# Machine-learning estimates

ML-hybrid DFT (HSE06) predicts that CdGa2GeN4 in C2/c, monoclinic has a density of 6.43 g/cm³.